ML estimates (not simulated directly)

Task: estimate the ML-HSE06 with spin–orbit coupling result for the AlxGa1−xN (x = 0.5)/In0.0625Al0.375Ga0.5625N heterojunction on a (10−10) GaN substrate (remark: this method failed a lab check).
Answer: conduction band offset ΔEc (positive if lower in Al0.5Ga0.5N) -0.30 eV